Estimates, from a fitted model

Columns: ML-estimated bandgap [eV]; ML-estimated Debye temperature θ_D [kelvins]; ML-estimated volume per atom [Å³]; ML-estimated highest phonon frequency [cm⁻¹]
K10Cd4Ge4S17: 3.08 220 26.4 413
Yb5S6: 1.52 280 22.9 243
Rb2SnBr2.33Cl3.67: 3.57 140 30.8 293
RbLi3S2 (C2/m): 4.17 370 19.95 410
EuBi0.8Lu0.2W2O9: 3.70 320 13.68 956
C2.7Ge0.3H4O3P: 4.41 280 10.64 3250
Cd0.27Hg0.73Se: 0.46 160 28.4 186
FeS0.6Se0.4: 0.83 240 17.31 358
Li0.77Zn0.23Ge1.8Al0.2N3: 3.73 630 11.33 870
TlAlS2: 2.74 200 24.1 506
NaOs0.97Bi0.03O3 (Pnma): 0.05 450 11.15 696
Mo0.83W0.17S0.28Se1.72: 1.63 260 19.84 413
AgSr4N3: 1.31 280 21.2 468
Ba2Ho0.1Sm0.9TaO6: 4.41 390 15.53 812
TlP3PbSe6 (Fdd2): 1.51 150 26.2 410
NaBi3O5: 2.74 220 16.78 624